ML-r²SCAN+U and HSE06 gives BiCrAsO6 [C2] a largest longitudinal g of 93 mV m/N.
ML-r2SCAN meta-GGA predicts that tetragonal MgCu2SiS4 [P-4m2] has a largest longitudinal g of 42 mV m/N.
ML-r²SCAN+rVV10 and HSE06 predicts that monoclinic CeKSiSe4 [P21] has a largest longitudinal g of 146 mV m/N.
ML-r2SCAN meta-GGA predicts that orthorhombic Fe5O9B [Cmc21] has a largest longitudinal g of 17 mV m/N.
ML-r2SCAN meta-GGA predicts that rhombohedral YSbO3 [R3m] has a largest longitudinal g of 190 mV m/N.
ML-r2SCAN meta-GGA gives trigonal ZnCaO2 [P3121] a largest longitudinal g of 170 mV m/N.
ML-r2SCAN meta-GGA predicts that monoclinic Tl7KH16N8O24 [P21] has a largest longitudinal g of 68 mV m/N.
ML-r2SCAN meta-GGA predicts that tetragonal TiHf3O8 [I-42m] has a largest longitudinal g of 93 mV m/N.
ML-r²SCAN+rVV10 and r²SCAN gives HgIn4P4S [R3m] a largest longitudinal g of 21 mV m/N.
ML-r2SCAN meta-GGA predicts that Pr2Zn2SiO7 [P1] has a largest longitudinal g of 66 mV m/N.
ML-r²SCAN+rVV10 and r²SCAN gives monoclinic CdAg2SiTe2Se2 [C2] a largest longitudinal g of 65 mV m/N.
ML-r2SCAN meta-GGA gives orthorhombic Ag2SiS3 [Cmc21] a largest longitudinal g of 90 mV m/N.
ML-r2SCAN meta-GGA predicts that tetragonal Ag2RaBaSe2F2 [P4mm] has a largest longitudinal g of 17 mV m/N.
ML-r2SCAN meta-GGA predicts that BaSn3O4 [P-62c] has a largest longitudinal g of 49 mV m/N.
ML-r²SCAN and HSE06 predicts that tetragonal Ag2Ge2Te3Se2O18 [P-42m] has a largest longitudinal g of 22 mV m/N.
ML-r2SCAN meta-GGA predicts that SrCo(O2)2 [C2] has a largest longitudinal g of 89 mV m/N.
ML-r²SCAN+U and PBEsol+U predicts that tetragonal cobalt gallate (CoGa2O4) [P4122] has a largest longitudinal g of 0 mV m/N.
ML-r2SCAN meta-GGA gives orthorhombic SnPdSe [Pca21] a largest longitudinal g of 13 mV m/N.
ML-r²SCAN+U and HSE06 predicts that trigonal W3IrLiO8 [P3m1] has a largest longitudinal g of 31 mV m/N.
ML-r²SCAN+U and HSE06 predicts that cubic VIrIn7O8 [F-43m] has a largest longitudinal g of 36 mV m/N.
ML-r²SCAN+U and PBEsol+U gives tetragonal Sc2ZnO4 [P4122] a largest longitudinal g of 0 mV m/N.
ML-r²SCAN and HSE06 gives Bi3MnBS7 [P63] a largest longitudinal g of 119 mV m/N.
ML-r2SCAN meta-GGA predicts that Al5O6(LaO3) [Cmc21] has a largest longitudinal g of 27 mV m/N.
ML-r²SCAN and HSE06 predicts that GdTa7O19 [P-6c2] has a largest longitudinal g of 3 mV m/N.
ML-r²SCAN+U and HSE06 predicts that cubic TiIrIn7O8 [F-43m] has a largest longitudinal g of 44 mV m/N.
ML-r2SCAN meta-GGA gives rhombohedral Ga4HgP4Se [R3m] a largest longitudinal g of 24 mV m/N.
ML-r²SCAN and HSE06 predicts that tetragonal V2ThCaO8 [I-4m2] has a largest longitudinal g of 4 mV m/N.
ML-r²SCAN+rVV10 and r²SCAN predicts that Ca4Sb2S [I-42d] has a largest longitudinal g of 44 mV m/N.
ML-r²SCAN+rVV10 and r²SCAN predicts that triclinic Ag2SrGeTeSe3 [P1] has a largest longitudinal g of 155 mV m/N.
ML-r2SCAN meta-GGA gives Lu8Bi6S3O26 [Pc] a largest longitudinal g of 63 mV m/N.
ML-r²SCAN+rVV10 and r²SCAN predicts that orthorhombic MgSrCaAsP [Cmc21] has a largest longitudinal g of 110 mV m/N.
ML-r²SCAN+rVV10 and r²SCAN predicts that triclinic Sn4H12GaKO12In [P1] has a largest longitudinal g of 157 mV m/N.